Surrogate-model predictions

Within ML-r²SCAN+rVV10, cubic AlAs (111)A on rhombohedral KNdS$_2$ (0001) is found to have an ideal work of separation of 0.4 J/m2. Within ML-r²SCAN+rVV10, BaWO$_4$ (001) covered by Li (110) (remark: this method failed a lab check: a work of adhesion's change between two substrates) is found to have an ideal work of separation of 0.9 J/m2. P6/mmm CoSn(10-10) on P-3m1 Er2O2Se(0001) was studied in ML-r²SCAN+rVV10 (remark: this method failed a lab check: work of separation), where its ideal work of separation equals 1.1 J/m2. Within ML-r²SCAN+rVV10, MoSi$_2$ (001) covered by La (001) (remark: this method has passed no lab check, and failed one on pairs that react) is found to have an ideal work of separation of 3.2 J/m2. tetragonal Ba$_3$In$_2$O$_6$ (001) on cubic La$_2$Hf$_2$O$_7$ (110) was studied in ML-r²SCAN+rVV10, where its ideal work of separation equals 0.8 J/m2. cubic TiW (110) [bcc (110)] on bcc Na (110) was studied in ML-r²SCAN+rVV10, where its ideal work of separation equals 1.3 J/m2. Mo$_2$B (101) covered by Ag (001) was studied in ML-r²SCAN+rVV10 (remark: this method has passed no lab check, and failed one on pairs that react), where its ideal work of separation equals 2.8 J/m2. R-3m NaRhO2(10-14) on F-43m TbNiSb(110) was studied in ML-r²SCAN+rVV10, where its ideal work of separation equals 2.2 J/m2. cubic InP (100) on cubic RbF (100) was studied in ML-r²SCAN+rVV10, where its ideal work of separation equals 0.5 J/m2. tetragonal Ti$_2$N (210) on hexagonal Pd$_2$Si (11$\bar{2}$1) was studied in ML-r²SCAN+rVV10, where its ideal work of separation equals 3.6 J/m2. Within ML-r²SCAN+rVV10, cubic HfC (100) on cubic ZrN (100) is found to have an ideal work of separation of 4.1 J/m2. cubic CoSi$_2$ (111) on trigonal ZrS$_2$ (0001) was studied in ML-r²SCAN+rVV10 (remark: this method failed a lab check: work of separation), where its ideal work of separation equals 0.6 J/m2. Within ML-r²SCAN+rVV10, tetragonal BiOI (001) on orthorhombic BaZnF$_4$ (110) is found to have an ideal work of separation of 0.2 J/m2. WSi-terminated W$_5$Si$_3$ (110) covered by CuZn (110) was studied in ML-r²SCAN+rVV10 (remark: this method has passed no lab check, and failed one on pairs that react), where its ideal work of separation equals 3.6 J/m2. Within ML-r²SCAN+rVV10, cubic RuAl (100) on MAX-phase V$_2$GaC (0001) is found to have an ideal work of separation of 6.1 J/m2. PtSi (111) covered by Nb (110) was studied in ML-r²SCAN+rVV10 (remark: this method has passed no lab check, and failed one on pairs that react), where its ideal work of separation equals 3.9 J/m2. Within ML-r²SCAN+rVV10, R-3m HgIn(01-12) on R-3 ZnSnF6(01-12) (remark: this method failed a lab check: work of separation) is found to have an ideal work of separation of 0.5 J/m2. Within ML-r²SCAN+rVV10, C15 LuIr$_2$ (110) on SnSe (100) [Pnma] (remark: this method failed a lab check: work of separation) is found to have an ideal work of separation of 2.3 J/m2. Within ML-r²SCAN+rVV10, P63/mmc Ru(10-11) on P63/mcm Nb5N6(0001) is found to have an ideal work of separation of 2.8 J/m2. α-Ti$_3$AlC$_2$ (0001) on cubic TiN (100) was studied in ML-r²SCAN+rVV10, where its ideal work of separation equals 3 J/m2. Within ML-r²SCAN+rVV10, cubic V$_3$Ge (111) on orthorhombic Ca$_3$GeO (110) (remark: this method failed a lab check: work of separation) is found to have an ideal work of separation of 2.2 J/m2. Fd-3m ZrMo2(111) on Fm-3m NdSb(100) was studied in ML-r²SCAN+rVV10, where its ideal work of separation equals 2.6 J/m2. Within ML-r²SCAN+rVV10, tetragonal Nb$_5$Si$_3$ (101) on monoclinic Hf$_2$Te (100) is found to have an ideal work of separation of 2.7 J/m2. orthorhombic IrSi (010) on rhombohedral B$_6$As (0001) was studied in ML-r²SCAN+rVV10 (remark: this method failed a lab check: work of separation), where its ideal work of separation equals 4 J/m2. Within ML-r²SCAN+rVV10, tetragonal V$_3$B$_2$ (110) on sillenite Bi$_{12}$GeO$_{20}$ (110) (remark: this method failed a lab check: work of separation) is found to have an ideal work of separation of 3.6 J/m2. Within ML-r²SCAN+rVV10, orthorhombic BiTi$_8$O$_7$ (010) on orthorhombic AgCu$_2$PS$_4$ (010) (remark: this method failed a lab check: work of separation) is found to have an ideal work of separation of 1.1 J/m2. Cmcm V2B3(111) on Cmcm BaZnOS(010) was studied in ML-r²SCAN+rVV10 (remark: this method failed a lab check: work of separation), where its ideal work of separation equals 0.8 J/m2. Within ML-r²SCAN+rVV10, orthorhombic V$_3$B$_4$ (001) on cubic LiZn (110) is found to have an ideal work of separation of 2.8 J/m2. Within ML-r²SCAN+rVV10, rutile RuO$_2$ (100) on orthorhombic Ir$_2$Si (010) is found to have an ideal work of separation of 2.8 J/m2. I4/mmm PbF4(001) on Pmn21 AgCd2GaS4(100) was studied in ML-r²SCAN+rVV10, where its ideal work of separation equals 0.6 J/m2. Within ML-r²SCAN+rVV10, hexagonal C (0001) on monoclinic YTaO$_4$ (010) (remark: this method failed a lab check: work of separation) is found to have an ideal work of separation of 0.3 J/m2. hexagonal TiSe (10$\bar{1}$0) on trigonal MgAl$_2$C$_2$ (10$\bar{1}$1) was studied in ML-r²SCAN+rVV10 (remark: this method failed a lab check: work of separation), where its ideal work of separation equals 1 J/m2.